Output of a DFT surrogate for materials that may not exist (not simulated directly)

Calculations on Cu2SiS3(010) with a TiW(100) [bcc (100)] overlayer, fit 2 with ML-r2SCAN+rVV10 with HSE06 band edges (remark: this method failed a lab check) yield a φ_Bn of 1.35 eV.
Calculations on In6Ag3Ba2 (P-62m) with ML-r²SCAN yield an estimated band-gap energy of 0.00 eV.
Calculations on the Ga0.625In0.375As/Ga0.5625Al0.4375As heterojunction on a (001) In0.125Al0.875As substrate with ML-HSE06 with spin–orbit coupling (remark: this method failed a lab check) yield a conduction band step from In0.375Ga0.625As to Al0.4375Ga0.5625As of 0.70 eV.
Calculations on W-Ti glass (25 at.% Ti, balance W) with ML-r²SCAN (remark: a learned potential made the glass; the modulus is about 15% above a fully relaxed glass's) yield an elastic modulus of 183 GPa.
Calculations on GaIn2Na3O6 (C2/m) with ML-r²SCAN yield a m_h of 4.1 m₀.
Calculations on HfCu2VO4 (P2/c) with ML-HSE06 yield an estimated band-gap energy of 2.04 eV.
With ML-r2SCAN+D3, we obtain for Te0.54Sb0.2Si0.13S0.13 glass (remark: a learned potential made the glass) an estimated gap without tail states of 1.27 eV.
With ML-DD-RSH-CAM, we obtain for Au_Zn in ZrZnN2 (Pna2_1) (remark: further charges may be stable) a (0/-1) level relative to the valence band maximum of 1.76 eV.
Calculations on Ti6SiGe2O18 (P42/mnm) with ML-r²SCAN (remark: without LO-TO splitting) yield a highest Γ-point phonon frequency of 854 cm-1.
Calculations on the lanthanum gallate/Pb0.5Ca0.5ZrO3 heterojunction on a (001) PbSnO3 substrate with an ML model of a dielectric-dependent hybrid with spin–orbit coupling (remark: this method failed a lab check) yield a conduction band step from LaGaO3 to Ca0.5Pb0.5ZrO3 of -0.02 eV.
Calculations on SnK2Se3 (P-1) with ML-r2SCAN and r2SCAN+rVV10 yield an optical dielectric constant of 4.26.
Calculations on Sc3Si2Sn2Pt4 (Immm) with ML-r²SCAN yield a bulk modulus K of 139 GPa.
Calculations on Mg0.59Si0.16Al0.15Ta0.1O1.39 glass with ML-HSE06 (remark: a learned potential made the glass) yield an estimated E_g including tail states of 5.12 eV.
With ML-r2SCAN+rVV10, we obtain for GaZnInOx glass (Ga:Zn:In = 37:34:29) (remark: a learned potential made the glass) a mass density ρ_m of 5.86 g/cm^3.
Calculations on FeLiBa3O5 (P4/mmm) with ML-PBEsol yield a formation energy per atom of -2.27 eV/atom.
Calculations on Se0.48Sb0.42Mg0.1 glass with ML-r2SCAN+rVV10 (remark: a learned potential made the glass) yield an elastic modulus of 25.4 GPa.